Q: What does ML-DFT-r2SCAN give for W2Tl3NaO8 [P-3m1]?
A: The effective hole mass is 1.8 m_e.

Q: What does ML-DFT-r2SCAN give for amorphous silicon yttrium tantalum oxynitride (Si0.53Y0.26Ta0.21O1.64N0.224) (remark: a learned potential made the glass)?
A: The estimated E_gap (incl. tail states) is 3.4 eV.